Machine-learning estimates, not calculations

- cubic RuSi(110)/cubic NaBr(110) interface: surrogate r²SCAN+rVV10 interfacial work of separation 0.5 J/m²
- trigonal IrGe4(10-11)/face-centered cubic Pd(100) interface: surrogate r²SCAN+rVV10 interfacial work of separation 3.4 J/m²
- Fm-3m ZrB12(110) on P4/nmm ZrS(001): surrogate r²SCAN+rVV10 interfacial work of separation 1.6 J/m²
- Ir(001) on HfO2(100) (polar orthorhombic hafnia structure): surrogate r²SCAN+rVV10 (remark: this method failed a lab check: a work of adhesion's change between two substrates) interfacial work of separation 2 J/m²